Calculated results with some random noise added

Within approximate HSE06, N_O-La_Hf in monoclinic HfO₂ (P2₁/c, no. 14) is found to have a binding energy (positive if they attract) (La_Hf(-1) + N_O(-1) → La_Hf–N_O(-2)) of -0.01 eV.
P on C's site next to Si on C's site in C (Fd-3m) was studied in approximate HSE06 (remark: the host may rearrange around P_C–Si_C(-3)), where its transition level below conduction band (-1/-3) equals 0.35 eV.
Migration of the Sn interstitial in Ga₂O₃ (C2/m, no. 12) (β-phase, charge state +2) was studied in approximate HSE06, where its migration barrier (along [0 1 0]) equals 1.15 eV.
Within approximate HSE06, Al on Ti's site next to Nb on Ti's site in rutile TiO2 (P42/mnm) (remark: sensitive to the host's soft mode) is found to have a binding energy (positive if they attract) (Al_Ti(-1) + Nb_Ti(0) → Al_Ti–Nb_Ti(-1)) of 0.26 eV.
Migration of the K interstitial in LaAlO₃ (R-3c, no. 167) (rhombohedral, charge state +1) was studied in approximate r²SCAN, where its migration barrier (in all three dimensions) equals 1.73 eV.
Within approximate HSE06, Si_Al-La_Al in α-Al₂O₃ is found to have a binding energy (positive if they attract) (La_Al(0) + Si_Al(-1) → La_Al–Si_Al(-1)) of 0.45 eV.
Liᵢ-Zr_Si in α-quartz SiO₂ (P3₂21, no. 154) was studied in approximate HSE06 (remark: the host may rearrange around Zr_Si–Li_i(-1); the host may rearrange around Li_i(-1)), where its binding energy (positive if they attract) (Fermi level at the conduction band's bottom) equals 1.2 eV.
Zn on Al's site next to Zr on Al's site in wurtzite AlN (P63mc) was studied in approximate HSE06, where its transition level above valence band (0/-1) equals 5.68 eV.
Migration of the H interstitial in SiC (P6₃mc, no. 186) (4H, charge state -1) was studied in approximate r²SCAN, where its migration barrier (within the (0 0 1) plane) equals 2.43 eV.
Within approximate HSE06, Hᵢ-V_Hf in HfZrO₄ (Pc, no. 7) (ordered alloy) (remark: v_Hf–H_i(-5) may not be converged; v_Hf can rearrange into a lower defect) is found to have a binding energy (positive if they attract) (v_Hf(-4) + H_i(-1) → v_Hf–H_i(-5)) of 0.45 eV.
Within approximate HSE06, V_Y-Si_Y in cubic Y₂O₃ (Ia-3, no. 206) (remark: the host may rearrange around Si_Y–v_Y(+1)) is found to have a transition level above valence band (+1/-2) of 2 eV.
Within approximate HSE06, P_Si-Al_Si in HfSiO₄ (I4₁/amd, no. 141) is found to have a binding energy (positive if they attract) (between neutral defects) of 6.33 eV.
Within approximate r²SCAN, migration of the Si interstitial in BN (F-43m, no. 216) (zinc-blende, charge state 0) (remark: At the highest saddle the closed shell isn't the lowest electronic state) is found to have a migration barrier (in all three dimensions) of 6.28 eV.
V_O-As_Ge in rutile GeO₂ was studied in approximate HSE06, where its binding energy (positive if they attract) (As_Ge(+1) + v_O(+2) → As_Ge–v_O(+3)) equals -0.85 eV.
Within approximate HSE06, O_N-B_Ga in wurtzite GaN is found to have a binding energy (positive if they attract) (between neutral defects) of 0.57 eV.
Within approximate HSE06, vacancy-assisted diffusion of substitutional Be on Ga sites in GaAs (F-43m, no. 216) (zinc-blende, charge state -4) (remark: The guest and the vacancy have formal charges of one sign, so they may repel, and be kept together only by the definition) is found to have a migration barrier (in all three dimensions) of 1.88 eV.